At the ML-r²SCAN+rVV10 level, amorphous Ta0.43Hf0.3Al0.27O2.08 (remark: a learned potential made the glass) shows a Young's modulus of 118 GPa.

At the ML model of a dielectric-dependent hybrid + SOC level, the SrZrO3/KNbO3 interface, pseudomorphic on CaZrO3(001) (remark: this method failed a lab check) shows a hole barrier from the first layer into the second of -0.54 eV.

According to ML-r²SCAN+rVV10, orthorhombic C4H14F5InN2 (Ibam) has a hole mass of 7.4 m_e.

According to ML-r²SCAN+rVV10, amorphous Al94Sr6 oxide (remark: a learned potential made the glass) has a formation energy of -3.23 eV/atom.

According to ML-r²SCAN+rVV10 with HSE06 band edges, monolayer PtS2 on Ir(100) (remark: this method failed a lab check) has an electron barrier of 1.27 eV.

At the ML-r²SCAN level, hexagonal CaRh2Al9 (P6/mmm) shows a predicted band gap of 0.00 eV.

At the ML-r²SCAN level, tetragonal Ni6V3Sb (P-4) shows a formation energy of -0.16 eV per atom.

At the ML-r²SCAN+U level, tetragonal Mg4NiO5 (I4/m) (at 300 K) shows an isotopically pure lattice thermal conductivity of 33 W/(m K).

At the ML-r²SCAN level, orthorhombic ScNbPt2Sn2 (Pmn21) shows a hole mass of 0.83 m_e.

According to ML-r²SCAN, monoclinic Ba4Ta25O40 (P2/m) (remark: without LO-TO splitting) has a highest zone-center phonon of 748 cm⁻¹.

At the ML-r²SCAN level, Ni2Si deposited on AlGaN2(0001) shows an interface energy of 1.99 J/m².

At the ML-r²SCAN+rVV10 with HSE06 band edges level, W(110) on SnO2(101) (rutile structure) shows an electron barrier of -0.28 eV.